Surrogate-model predictions

## orthorhombic ZrGe<sub>2</sub> (010) on a cubic GaP (111)B substrate
ML-r²SCAN+rVV10 results
remark: this method failed a lab check: work of separation
ideal work of separation (W<sub>sep</sub>): 1.9 J/m^2

## fcc Pd (100) on an orthorhombic Ca<sub>2</sub>SnO<sub>4</sub> (010) substrate
ML-r²SCAN+rVV10 results
remark: this method failed a lab check: work of separation
ideal work of separation (W<sub>sep</sub>): 1.72 J/m^2